ML-r²SCAN gives a Sr3Si gate electrode on HfSiO4 (remark: a learned potential made the glass) an unrelaxed W_ad of 2.57 J/m².
ML-r²SCAN gives RbCoIO6 [P312] an estimated band gap of 0.85 eV.
ML-r2SCAN+rVV10 with HSE06 band edges predicts that R-3m LiPb(11-20) on R-3c Fe2O3(10-11) (remark: this method failed a lab check) has a Schottky barrier height for electrons of 1.09 eV.
ML-r²SCAN gives La3H3N4 [P-43n] an isotropic average of the lattice thermal conductivity tensor at 300 K without isotopic disorder (phonon Boltzmann equation, r2SCAN meta-GGA) of 3.3 W m-1 K-1.
ML-r2SCAN+U predicts that Nb8Zn8Sr15NaO48 [F-43m] has an E_form of -2.72 eV atom⁻¹.
ML-r2SCAN+rVV10 gives Pm-3m LaZn(110) on F-43m ZnSe(111)B, fit 3 (remark: this method failed a lab check) an interfacial work of separation of 1.97 J/m².
ML-r²SCAN gives Co6Sn [R-3] a G-modulus of 68 GPa.
ML-r2SCAN+rVV10 with HSE06 band edges predicts that antisite beryllium on the mercury sublattice in Be3HgSe4 [Pmn21] (optimal growth conditions for forming the defect) (remark: further charges may be stable) has a defect formation energy with E_F halfway between the VBM and CBM of 0.10 eV.
ML-r²SCAN gives a HfV gate electrode on ZrO2 (remark: a learned potential made the glass) an unrelaxed W_ad of 4.37 J/m².
ML-r2SCAN+U and HSE06 gives CuPtF6 [P-1] an electronic dielectric constant of 2.91.
ML-r²SCAN gives Be5S3Se2 [I-4m2] a G-modulus of 64 GPa.
ML-r2SCAN with HSE06's shift gives non-crystalline (La2O3)0.55(ZrO2)0.186(HfO2)0.171(TiO2)0.093 (remark: a learned potential made the glass; this method failed a lab check) an estimated optical gap E_opt from Tauc extrapolation of 4.85 eV.
ML-r²SCAN gives a W3Tc gate electrode on ZrO2, with 4.5 O/nm² at the interface (remark: a learned potential made the glass; this method failed a lab check) an eWF of 4.30 eV.
ML-r2SCAN with HSE06 band edges gives interstitial Sr in SrSc2O4 [Pnma] (in the growth that favours it most) (remark: further charges may be stable) a defect formation energy with E_F halfway between the VBM and CBM of 5.41 eV.
ML-r²SCAN gives YSe2H2Br [P21/m] a bulk elastic modulus of 16.5 GPa.
ML-r²SCAN predicts that Sn3PbO8 [P-1] has a low-frequency dielectric constant of 13.6.